Predictions of a model fitted to DFT (not calculations)

Ni<sub>3</sub>Pd<sub>2</sub>Si<sub>5</sub> (space group P2<sub>1</sub>/c) was studied in ML-r²SCAN, where its absorption cross section per unit volume of a small sphere in water from 400 to 700 nm equals 13.0 μm²/μm³.
Ir<sub>2</sub>FeP (space group Fm-3m) was studied in ML-r²SCAN, where its largest site-resolved magnetic moment equals 3.20 Bohr magnetons.
C<sub>21</sub>H<sub>30</sub>AgF<sub>6</sub>La (space group R3) was studied in ML-r2SCAN+rVV10 shifted to the HSE06 gap, where its constringence equals 44.7.
BaYHfBO<sub>6</sub> (space group R-3) (at a temperature of 300 K) was studied in ML-r²SCAN, where its median speed of heat-carrying phonons equals 2.51 km s⁻¹.
SrMg<sub>2</sub>As<sub>2</sub> (space group P-3m1) was studied in ML-HSE, where its birefringence equals 0.044.
Within ML-r²SCAN, Ca<sub>4</sub>Ir<sub>2</sub>Zn (space group Cm) is found to have a ΔH<sub>f</sub> (incl. SOC) of -0.35 eV/atom.
GaGeSe<sub>3</sub> (space group P-31m) was studied in ML-r2SCAN+rVV10 and r2SCAN, where its strongest IR peak position equals 212 1/cm.
Within ML-HSE, LaCe<sub>2</sub>SnN<sub>5</sub> (space group I4/mcm) is found to have a predicted E<sub>g</sub>^dir of 2.02 eV.